Fr2H10O7S2Si12 [P1] was studied in ML-r2SCAN+rVV10, where its energy difference between the first and second conduction bands equals 0.31 eV.
Within ML-r2SCAN meta-GGA, Sr2SmSbO6 [P21/c] is found to have an energy difference between the first and second conduction bands of 0.27 eV.
Within ML-r2SCAN meta-GGA, ordered Rb0.75Li0.25F [C2/m] is found to have an energy difference between the first and second conduction bands of 1.87 eV.
F3H4NSi8 [P21/c] was studied in ML-r2SCAN+rVV10, where its energy difference between the first and second conduction bands equals 0.02 eV.
BaO12Sr2Ta3Y [Imma] was studied in ML-r2SCAN meta-GGA, where its energy difference between the first and second conduction bands equals 0.04 eV.
Ca5O37P6SrTi8 [P21] was studied in ML-r2SCAN meta-GGA, where its energy difference between the first and second conduction bands equals 0.02 eV.
Within ML-r2SCAN+rVV10, AuLaSe2SiTe [Cmcm] is found to have an energy difference between the first and second conduction bands of 0.27 eV.
BaSrF4 [P4/mmm] was studied in ML-r2SCAN meta-GGA, where its energy difference between the first and second conduction bands equals 0.97 eV.